Learned estimates of DFT results for real and hypothetical materials (not simulated directly).

crystal; space group; method; resistivity times mean free path along best axis [×10⁻¹⁶ Ω m²]
In3Hf2; Cmcm; ML-r²SCAN; 15